Estimates for ideal, clean interfaces

{"formula": "cubic OsSi(100) on top of cubic RuGe(100)", "xc": "estimated r2SCAN+rVV10", "work of separation W_sep [J/m^2]": 4.8}
{"formula": "trigonal CaMg₂N₂(101̄1) on top of ε-ZnO₂H₂(101)", "xc": "estimated r2SCAN+rVV10", "work of separation W_sep [J/m^2]": 0.8}
{"formula": "D0a Cu₃Al(100) on top of trigonal Ti₂O(0001)", "xc": "estimated r2SCAN+rVV10", "work of separation W_sep [J/m^2]": 4}
{"formula": "orthorhombic CuSe₂(010) on top of MgCu2-type ZrW₂(110)", "xc": "estimated r2SCAN+rVV10", "work of separation W_sep [J/m^2]": 3.8}
{"formula": "Fm-3m TiC(100) on Fm-3m TaC(100)", "xc": "estimated r2SCAN+rVV10", "work of separation W_sep [J/m^2]": 4.5}
{"formula": "tetragonal Ba₂ZnN₂(001) on top of rhombohedral LaCuO₂(011̄2)", "xc": "estimated r2SCAN+rVV10", "work of separation W_sep [J/m^2]": 0.7}
{"formula": "hexagonal Ru(0001) on top of tetragonal Zr₂Ni(110)", "xc": "estimated r2SCAN+rVV10", "work of separation W_sep [J/m^2]": 5.1}
{"formula": "W5Si3-type V₅Si₃(100) on top of cubic InSb(110)", "xc": "estimated r2SCAN+rVV10", "remark": "this method failed a lab check: work of separation", "work of separation W_sep [J/m^2]": 2.5}
{"formula": "trigonal Ta₂C(0001) on top of orthorhombic AuSn₄(001)", "xc": "estimated r2SCAN+rVV10", "work of separation W_sep [J/m^2]": 2.9}
{"formula": "full-Heusler Co₂FeAl(111) on top of cubic V₃Sn(100)", "xc": "estimated r2SCAN+rVV10", "work of separation W_sep [J/m^2]": 5}
{"formula": "P6/mmm VB2(10-12) on Ibam Na3AgO2(110)", "xc": "estimated r2SCAN+rVV10", "remark": "this method failed a lab check: work of separation", "work of separation W_sep [J/m^2]": 2.4}
{"formula": "hexagonal NbSe₂(0001) on top of hexagonal NiAs(101̄0)", "xc": "estimated r2SCAN+rVV10", "work of separation W_sep [J/m^2]": 0.5}